Approximate values from a learned model (not first-principles results):

| crystal | symmetry | method | result |
|---|---|---|---|
| Sc3Ti10W5C15 | Cm | ML-r2SCAN | B_0 235 GPa |
| Sr2TcO4 (001) | I4/mmm | ML-r2SCAN | ionization potential (IP) 2.63 eV |
| SrAs2O6 | P-31m | ML-r2SCAN | shear modulus G 65 GPa |
| Er/CdTe (001) metal-semiconductor junction | - | ML-r2SCAN | interfacial energy -1.71 J/m² |